Machine-learning estimates, not calculations

When a complex of substitutional magnesium on the hafnium sublattice and a potassium atom at an interstitial site in monoclinic HfO2 (P21/c) is calculated with ML-HSE06, the binding energy at E_F = the conduction band's bottom is 0.96 eV. When Te substituting for C with one S atom in place of a host C atom as its nearest neighbour in 4H-SiC is calculated with ML-predicted HSE06, the binding energy for S_C(+1) + Te_C(0) → S_C–Te_C(+1) is 0.14 eV.